ML-r2SCAN meta-GGA predicts that a Cu1 Pt1 Zn1(10-10) slab in #194 has an isotropic part of the surface stress tensor (positive for tension) of 2.03 N/m.
ML-r²SCAN+U gives Nb2 O24 P6 Ti3 V1 in #146 an E(next same-spin CB) − E(lowest CB) of 0.02 eV.
ML-r²SCAN+rVV10 and r²SCAN predicts that Ag2 Cd1 S2 Si1 Te2 in #5 has a frequency of the strongest IR mode of 481 cm-1.
ML-r²SCAN+rVV10 predicts that ordered SrTe0.5S0.5 in #166 has a band-gap shift per unit pressure of -60 meV/GPa.
ML-r2SCAN meta-GGA predicts that Ag6 Au1 C2 I3 Se1 in #57 has a r2SCAN Eg w/o SOC of 0.98 eV.
ML-r2SCAN meta-GGA gives Pr3 Pt1 Sn2 in #71 a bare conduction-electron plasma energy Ep of 2.38 eV.
ML-r²SCAN+rVV10 with HSE06 band edges predicts that a tetragonal TaO2 (100) contact to orthorhombic InI (010) (remark: this method failed a lab check) has a p-type Schottky barrier of 0.61 eV.
ML-r²SCAN + spin-orbit coupling predicts that B1 Bi1 Cl6 in #2 has a conduction band spin splitting parameter αc of 0.0000 eV Å.
ML-r²SCAN + spin-orbit coupling predicts that Ba5Li2B2H2C10 in #4 has a r2SCAN+SOC band gap of 1.44 eV.
ML-r²SCAN+rVV10 with HSE06 band edges predicts that a cubic ZrRu (111) contact to cubic BeS (110) (remark: this method failed a lab check) has a p-type Schottky barrier of 2.71 eV.
ML-r2SCAN meta-GGA gives Ca1 Cd1 Mg14 O16 in #123 a Debye temperature of 839 K.
ML-r2SCAN meta-GGA gives Ta1 Ti2 Zn2 in #148 a volume-normalised absorption cross-section of a small spherical particle in water over 700–1350 nm of 4.48 μm²/μm³.
ML-r²SCAN+U gives Fe3 Ni2 O24 V6 W1 in #146 an elastic stiffness C11 of 195 GPa.
ML-r²SCAN+rVV10 predicts that Ca3LaCu3Sn2Bi8 in P-3m1 has a ⟨ε2^inter⟩ (800–2500 nm) of 30.9.
ML-r²SCAN+rVV10 predicts that Cu1 Hg1 In2 Te4 in #121 has an Im ε_inter at ħω = 5 eV of 9.8.
ML-r²SCAN+rVV10 shifted to the HSE06 gap gives ordered BaSe0.5Te0.5 in #166 a long-wavelength birefringence of 0.0035.
ML-r²SCAN+U shifted to the HSE06 gap predicts that F6 Fr2 Rb1 V1 in #166 has an E_onset (direct absorption, α = 1/μm) of 7.03 eV.
ML-r2SCAN meta-GGA predicts that Ba1 Pt1 Ti1 in #129 has an absorptance averaged over the solar spectrum in the opaque limit of 52.1 %.
ML-PBEsol+U predicts that Ge2 Ir1 Mo1 O6 in #148 has a wavenumber of the highest-lying longitudinal polar phonon of 736 cm-1.
ML-r²SCAN shifted to the HSE06 gap predicts that K4SiH12C3N4 in #15 has a direct absorption coefficient at 589 nm of 0.0 per μm.
ML-r2SCAN meta-GGA gives Ca8 Ir2 Sn28 Y3 in #107 an Im ε_inter at ħω = 3 eV of 13.1.
ML-r²SCAN+rVV10 gives Be2 Cd1 Te3 in #9 (absolute temperature 300 K) an ω at 50% κph accumulation of 31.9 cm-1.
ML-r2SCAN meta-GGA gives Ca1 La2 Rh4 Ti4 in #71 an elastic stiffness C33 of 129 GPa.
ML-r2SCAN meta-GGA gives Al23 Co21 Cu6 P4 in #215 a magnitude of the spin polarisation P at the Fermi energy of 1.7 %.
ML-r2SCAN meta-GGA predicts that K9InGa3GeMo2O17 in P-1 has a zero-point vibrational energy (ZPVE) of 55.9 meV atom⁻¹.
ML-r2SCAN meta-GGA predicts that Ba9Y2ScPd4Ru8 in Pmm2 has a Young's modulus of 38.1 GPa.
ML-r2SCAN meta-GGA predicts that B2 Ca2 O18 P4 U1 in #1 has an estimated minimum vertical band gap in the presence of SOC of 1.95 eV.
ML-r²SCAN+rVV10 gives H5 I1 Rb6 in #12 an n-type DOS effective mass of 1.17 m₀.
ML-r2SCAN meta-GGA predicts that Cs2 Mn3 O4 in #8 has a magnetic moment per atom of 0.000 μ_B/atom.
ML-r2SCAN meta-GGA gives α-copper diarsenate (absolute temperature 300 K) a ρc_v of 2.44 MJ/(m³ K).
ML-r²SCAN+rVV10 shifted to the HSE06 gap gives At1 Ba2 F6 H2 I1 in #112 an E_onset (direct absorption, α = 1/μm) of 4.82 eV.
ML-r2SCAN meta-GGA gives Ca2 Mg3 Rh2 in #12 a luminous transmittance T_lum for a 10 nm thin film of 35.9 %.